A fitted model's guesses for materials that may not exist (not simulated directly):

| compound | symmetry | functional | remark | result |
|---|---|---|---|---|
| Tm2RuZn3 | R3m | ML-r2SCAN | 4f levels left out | estimated SOC-corrected band gap 0.00 eV |
| LaCoOs4 | Pmma, #51 | ML-r2SCAN | - | saturation magnetization 0.012 T |
| SrCaRu4O12 | P-3m1, #164 | ML-r2SCAN | - | V/N 13.3 Å³/atom |
| TlRh2Au | Pmmn, #59 | ML-r2SCAN | - | reflection dip wavelength λ_dip 468 nm |